Y_Te in AgAlHg2Te4 (I-42m) was studied in ML-r²SCAN+rVV10 with HSE06 band edges (remark: further charges may be stable), where its transition level above valence band (0/-1) equals 0.64 eV.
Si on Sb's site in Ba4Sb6O19 (I23) was studied in ML-r²SCAN with HSE06 band edges (remark: further charges may be stable), where its transition level above valence band (0/-1) equals 1.28 eV.
Within ML-r²SCAN+rVV10 with HSE06 band edges, Y_Li in Li5S4Y (P2/m) (remark: further charges may be stable) is found to have a transition level above valence band (0/-1) of 3.51 eV.
Within ML-r²SCAN+rVV10 with HSE06 band edges, Se_Br in Br11CsNb4 (Pmma) (remark: further charges may be stable) is found to have a transition level above valence band (0/-1) of 0.88 eV.
C_N in ordered Ga0.75Al0.25N (P-43m) was studied in ML-r²SCAN with HSE06 band edges (remark: further charges may be stable), where its transition level above valence band (0/-1) equals 1.30 eV.
Within ML-HSE, S_Zn in ordered ZnS0.5Se0.5 (Cm) (remark: further charges may be stable) is found to have a transition level above valence band (0/-1) of 1.66 eV.
Ti_Al in Al2O3 (C2/m) was studied in ML-r²SCAN with HSE06 band edges (remark: further charges may be stable), where its transition level above valence band (0/-1) equals 5.91 eV.
H_i in tetragonal chalcocite (Cu2S) was studied in ML-r²SCAN with HSE06 band edges (remark: further charges may be stable), where its transition level above valence band (0/-1) equals 1.11 eV.
Rb_Br in Br8PbRb6 (R-3) was studied in ML-r²SCAN+rVV10 with HSE06 band edges (remark: further charges may be stable), where its transition level above valence band (0/-1) equals 3.54 eV.
Within ML-DD-RSH-CAM, V_H in Bi3H3La3Li2Mn (P-1) (remark: further charges may be stable) is found to have a transition level above valence band (0/-1) of 0.50 eV.
V_N in Ba2Ge5N8 (Pmn2_1) was studied in ML-HSE (remark: further charges may be stable), where its transition level above valence band (0/-1) equals 2.45 eV.
Within ML-r²SCAN with HSE06 band edges, F_Se in AlCu2GaSe4 (I-42m) (remark: further charges may be stable) is found to have a transition level above valence band (0/-1) of 0.87 eV.
H_i in Pt2RbS3 (R-3m) was studied in ML-r²SCAN with HSE06 band edges (remark: further charges may be stable), where its transition level above valence band (0/-1) equals 1.68 eV.
As_O in AlCaO8SbSe (Ima2) was studied in ML-HSE (remark: further charges may be stable), where its transition level above valence band (0/-1) equals 2.93 eV.
H_i in F3Y (P6_3/m) was studied in ML-HSE (remark: further charges may be stable), where its transition level above valence band (0/-1) equals 7.22 eV.
S_O in CDy4O4 (Cmc2_1) was studied in ML-r²SCAN with HSE06 band edges (remark: further charges may be stable; 4f levels left out), where its transition level above valence band (0/-1) equals 2.00 eV.